Machine-learning estimates, not calculations

{"compound": "film of tetragonal NbIr(101) on cubic LiF(100)", "method": "ML-r2SCAN+rVV10", "remark": "this method failed a lab check: work of separation", "W_sep [J/m²]": 0.84}
{"compound": "P213 RuSi(100) on C2/m MgV2O6(001)", "method": "ML-r2SCAN+rVV10", "W_sep [J/m²]": 1.31}